AgBOS (P2_1) by ML-r2SCAN+rVV10 => bulk modulus 44.7 GPa
TiIr2Al3 (C2/m) by ML-r²SCAN => bulk modulus 189 GPa
HfNbCN (R-3m) by ML-r²SCAN => bulk modulus 287 GPa
Cd2Hg2TeS3 (C2) by ML-r²SCAN => bulk modulus 53 GPa
Ba2CaSn6 (P-3m1) by ML-r²SCAN => bulk modulus 36.6 GPa
Ba2V2O7 (Imma) by ML-r2SCAN+rVV10 => bulk modulus 76 GPa
K2LiYSe3 (P1) by ML-r2SCAN+rVV10 => bulk modulus 31.3 GPa
La2Ag3Sn2 (C2/m) by ML-r²SCAN => bulk modulus 67 GPa
Al4GeO8 (C2/m) by ML-GGA-PBEsol => bulk modulus 177 GPa
La3Ca2 (R-3) by ML-r²SCAN => bulk modulus 19.8 GPa
VCo5 (Cmmm) by ML-GGA-PBEsol => bulk modulus 254 GPa
Nb3IrGa4 (Pmmm) by ML-r²SCAN => bulk modulus 179 GPa
CuNi2VO6 (R3) by ML-r2SCAN+U => bulk modulus 196 GPa
Ca2Pd10H (Cmm2) by ML-r²SCAN => bulk modulus 131 GPa
LaRh6P4 (P-6m2) by ML-r²SCAN => bulk modulus 211 GPa
GdInSe2 (R-3m) by ML-r²SCAN => bulk modulus 38.4 GPa